Machine-learning estimates, not calculations

{"formula": "C", "sg": "Fd-3m", "case": "complex of K on the C site and a Na interstitial", "xc": "ML-HSE06", "remark": "shallow levels aren't counted", "thermodynamic charge transition level (0/-1) from the valence band [eV]": 2.27}
{"formula": "wurtzite AlN", "sg": "P63mc", "case": "complex of arsenic in place of one nitrogen atom and lutetium at an aluminum site", "xc": "ML-HSE06", "remark": "shallow levels aren't counted", "location of ε(+2/+1) above the valence band edge [eV]": 0.98}
{"formula": "sapphire (Al2O3)", "case": "In substituting for Al next to a single Ca atom replacing Al", "xc": "ML-estimated HSE06", "remark": "shallow levels aren't counted", "transition level above valence band (-1/-3) [eV]": 8}
{"formula": "alpha-quartz SiO2", "sg": "P3221", "case": "C replacing a Si atom paired with an extra, interstitial Fe atom", "xc": "ML-estimated HSE06", "remark": "shallow levels aren't counted", "transition level for +1/0 relative to the VBM [eV]": 4.32}
{"formula": "silicon", "case": "single Ru atom replacing Si next to one B atom in place of a host Si atom", "xc": "ML-predicted HSE06", "remark": "shallow levels aren't counted", "transition level above valence band (+1/0) [eV]": 0.84}
{"formula": "fluorite CaF2", "case": "Sb on Ca's site next to interstitial Be", "xc": "estimated HSE06", "remark": "shallow levels aren't counted", "transition level above valence band (+3/+1) [eV]": 5.04}
{"formula": "HfZrO4", "sg": "Pc", "case": "Y substituting for Zr adjacent to Cu on the Zr sublattice, an ordered alloy", "xc": "ML-estimated HSE06", "remark": "shallow levels aren't counted", "+1/0 level relative to the VBM [eV]": 0.62}
{"formula": "crystalline InGaZnO4, with Ga and Zn ordered in rows", "case": "substitutional W on the Zn sublattice beside B in place of one In atom", "xc": "estimated HSE06", "remark": "shallow levels aren't counted", "transition level above valence band (+3/+2) [eV]": 2.18}
{"formula": "HfO2", "sg": "Pca21", "case": "nearest-neighbor pair of a Mn_i interstitial and substitutional Sr on the Hf sublattice", "xc": "ML-estimated HSE06", "remark": "shallow levels aren't counted", "+2/+1 level, VBM-referenced [eV]": 1.94}
{"formula": "4H-SiC", "sg": "P6₃mc", "case": "Na-on-C substitution next to a vanadium-on-Si substitution", "xc": "ML-DFT-HSE06", "remark": "shallow levels aren't counted", "(+1/0) thermodynamic transition level above the valence band edge [eV]": 1.06}
{"formula": "monoclinic ZrO2", "case": "B on Zr's site next to Se on O's site", "xc": "ML-predicted HSE06", "remark": "shallow levels aren't counted", "thermodynamic charge transition level (+1/-1) from the valence band [eV]": 2.14}
{"formula": "zinc-blende GaSb", "sg": "F-43m", "case": "Cl on Sb's site next to Zr on Ga's site", "xc": "estimated HSE06", "remark": "shallow levels aren't counted", "transition level above valence band (+1/0) [eV]": 0.63}
{"formula": "wurtzite GaN", "case": "S in place of one N atom next to a Ga vacancy", "xc": "ML-HSE06", "remark": "shallow levels aren't counted", "ε(-1/-2) − E_V [eV]": 1.89}
{"formula": "beta-Ga2O3", "sg": "C2/m", "case": "boron atom occupying a gallium site paired with magnesium replacing a gallium atom", "xc": "ML-HSE06", "remark": "shallow levels aren't counted", "location of ε(0/-1) above the valence band edge [eV]": 1.16}
{"formula": "bixbyite Y2O3", "case": "one Zn atom in place of a host Y atom directly beside one Zn atom in place of a host Y atom", "xc": "ML-predicted HSE06", "remark": "shallow levels aren't counted", "transition level above valence band (-1/-2) [eV]": 1.59}
{"formula": "hexagonal BN", "case": "nearest-neighbor pair of Ti substituting for B and a Se atom occupying a N site", "xc": "ML-estimated HSE06", "remark": "shallow levels aren't counted", "0/-1 ionization level above the VBM [eV]": 5.44}